Compound; Symmetry; Method; C44 [GPa]
Sc8Sb5S3; R-3m; ML-r²SCAN+rVV10; 63
Mg8InAl2; Immm; ML-DFT (r2SCAN); 23
La3Zn3Al2; Cmcm; ML-DFT (r2SCAN); 32
TlZn2GaO4; I-42m; ML-DFT (r2SCAN); 34
Ba8Y3Ge4O18; Pm-3m; ML-DFT (r2SCAN); 42
Sc2PtB; P4/mmm; ML-DFT (r2SCAN); 70
Sc2Ga9Rh27W4; I4/mmm; ML-DFT (r2SCAN); 118
MgNi3Si2; C2/m; ML-DFT (r2SCAN); 69
CaLa3Zn4IrRh2; P4/mmm; ML-DFT (r2SCAN); 26
Ba2Ra3MgTe6; C2/m; ML-r²SCAN+rVV10; 24
Ca3SiO; Pm-3m; ML-DFT (r2SCAN); 59
SrLaPt2Zn2; P-3m1; ML-DFT (r2SCAN); 17
ScFe2P2; I4/mmm; ML-DFT (r2SCAN); 127
Ba2LaIrO6; Fm-3m; ML-DFT (r2SCAN); 28
Sc4RhPd2Ge; Amm2; ML-DFT (r2SCAN); 36
La2Tl2Cr3Ir2N6; I4/m; ML-DFT (r2SCAN); 40
AcTi4N3; P6_3/mmc; ML-DFT (r2SCAN); 89
SrHfGe2O7; C2; ML-DFT (r2SCAN); 64
BaAg2GeTeSe3; P1; ML-r²SCAN+rVV10; 16
DyCoC2; Amm2; ML-DFT (r2SCAN); 120
PtTiSF6; C2; ML-r²SCAN+U; 17
V15Co21Pd6Pt23; P-31m; ML-DFT (r2SCAN); 104
CsPrMo2O8; P4/nnc; ML-DFT (r2SCAN); 24
SnTeO4F2; P2/c; ML-r²SCAN+rVV10; 49
V3NiIr2Ga2Al; Amm2; ML-DFT (r2SCAN); 94
BaSr3Ag3Sn8Pt9; P4/mmm; ML-DFT (r2SCAN); 23
MgHfTaN3; R3m; ML-DFT (r2SCAN); 134
Mg2IrRh5B2; P4/mbm; ML-DFT (r2SCAN); 94
RbCN2H; P2_1/m; ML-DFT (r2SCAN); 9
C13H13FeKPa2O3S; P-1; ML-r²SCAN+rVV10; 13
U3Cr5Si3B7; Pm; ML-DFT (r2SCAN); 157
Cd2CuSi2O7; P-42_1m; ML-r²SCAN and HSE06; 32